Machine-learning estimates, not calculations

| Formula | Symmetry | System | Method | Result |
|---|---|---|---|---|
| ZrO2 | - | Se_i in the +2 charge state, monoclinic | ML-r2SCAN | rate-limiting migration barrier 2.64 eV |
| zinc-blende GaSb | - | interstitial Si atoms, q = 0 | ML-estimated r2SCAN | activation energy for migration 0.52 eV |
| 4H-SiC | - | P interstitial in charge state 0 | ML-r2SCAN | hopping barrier for long-range diffusion 1.44 eV |
| ZnTe | F-43m | migration of interstitial fluorine, zinc-blende, charge +1 | ML-estimated r2SCAN | activation energy for migration 0.71 eV |
| ZnS | - | Ge interstitial carrying total charge +1, zinc-blende | ML-r2SCAN | migration barrier 0.7 eV |
| zinc-blende GaAs | - | Br on As moving with a neighbouring V_As [+3] | ML-estimated HSE06 | kinetic barrier to long-range diffusion 2.45 eV |
| SiO2 | P3221 | mobile interstitial P, q = +5, α-quartz | ML-r2SCAN | migration barrier 1.88 eV |
| wurtzite AlN | - | Ar on interstitial sites in charge state 0 | estimated r2SCAN | kinetic barrier to long-range diffusion 1.14 eV |
| Sc2O3 | Ia-3 | Ta interstitial with charge +5, bixbyite | ML-r2SCAN | long-range migration barrier 2.32 eV |
| ZrSiO4 | I41/amd | interstitially diffusing La, q = +3, zircon-type | ML-predicted r2SCAN | activation energy for migration 1.58 eV |
| Al2O3 | - | Cr atom at an interstitial site, q = +1, corundum | surrogate HSE06 | energy barrier for diffusion (excluding formation) 2.97 eV |
| ZnSe | F-43m | La atom at an interstitial site [+3], zinc-blende | ML-estimated r2SCAN | diffusion barrier 1.32 eV |
| Ga2O3 | - | B(i)(-1), β-phase | ML-r2SCAN | migration barrier 1.59 eV |
| orthorhombic YF3 | - | Ge(i) [0] | surrogate r2SCAN | migration barrier 0.63 eV |
| TaC | Fm-3m | Y on Ta moving with a neighbouring V_Ta, rock-salt | ML-predicted r2SCAN | activation energy for migration 4.77 eV |
| Y3Al5O12 | Ia-3d | Be interstitial with charge +2, garnet | estimated r2SCAN | migration energy 0.9 eV |
| Si3N4 | P63/m | Fe_i(+2), β-phase | surrogate HSE06 | migration barrier 0.38 eV |
| Si | - | Ca_Si with a neighbouring V_Si in charge state +2, diamond-cubic | ML-predicted HSE06 | migration barrier 2.24 eV |
| TiO2 | P42/mnm | Fe migration by the vacancy mechanism, rutile, on Ti's site, paired with a vacancy of Ti, charge -4 | ML-r2SCAN | rate-limiting migration barrier 1.84 eV |
| HfO2 | Pca21 | Cu migration by the vacancy mechanism, polar orthorhombic, on Hf's site, paired with a vacancy of Hf, charge -6 | ML-r2SCAN | migration barrier 2.29 eV |
| LiTaO3 | R3c | Si interstitial, q = 0, rhombohedral | estimated r2SCAN | kinetic barrier to long-range diffusion 0.99 eV |
| Mo | Im-3m | vacancy-mediated P diffusion, bcc, on Mo's site, paired with a vacancy of Mo | ML-r2SCAN | diffusion barrier 1.47 eV |
| wurtzite ZnO | - | As_int in charge state +1 | ML-r2SCAN | long-range migration barrier 0.73 eV |
| cuprite Cu2O | - | interstitially diffusing Ag in the +2 charge state | ML-predicted r2SCAN | activation energy for migration 0.54 eV |
| rutile GeO2 | - | Fe_Ge + V_Ge complex [-3] | surrogate r2SCAN | energy barrier for diffusion (excluding formation) 2.81 eV |
| C | - | mobile interstitial Mo with charge +2, diamond-cubic | ML-r2SCAN | migration barrier 3.13 eV |
| Si2N2O | - | interstitial Ag atoms with charge +2, orthorhombic | ML-estimated r2SCAN | kinetic barrier to long-range diffusion 0.7 eV |
| TaN | P-6m2 | arsenic hopping via vacancies, WC-type, on Ta's site, paired with a vacancy of Ta | ML-predicted r2SCAN | migration barrier 3.17 eV |
| rhombohedral lanthanum aluminum oxide | - | interstitial vanadium diffusion, charge state +2 | ML-predicted hybrid DFT (HSE06) | migration barrier 1.93 eV |
| MgO | Fm-3m | vacancy-mediated Sr diffusion, rock-salt, on Mg's site, paired with a vacancy of Mg, charge -2 | ML-estimated HSE06 | energy barrier for diffusion (excluding formation) 2.42 eV |
| SnO2 | P42/mnm | N in interstitial configuration with charge -1, rutile | surrogate r2SCAN | hopping barrier for long-range diffusion 1.54 eV |
| YOF | R-3m | beryllium migration by the interstitial mechanism, rhombohedral, charge +2 | surrogate r2SCAN | migration energy 0.94 eV |